Learned estimates of DFT results for known or invented materials.

## VAl$_2$O$_5$ (space group C2/c, monoclinic)
ML-r²SCAN, quasi-harmonic to first order results
r2SCAN-calculated average linear thermal expansivity at T = 300 K: 6 ppm/°C

## R-3 MnTiO3(01-12) on Pnma GdAlO3(001)
ML-r²SCAN+rVV10 with HSE06 band edges results
remark: 4f levels left out
valence-band edge of the film above that of the substrate: 1.6 eV

## Au$_3$NiMg$_4$ (space group P4/mmm, tetragonal)
ML-r2SCAN results
E$_{form}$: -0.5 eV per atom

## RbBeCrS3 (space group Cmcm)
ML-r2SCAN results
m$_e$*: 1.2 m₀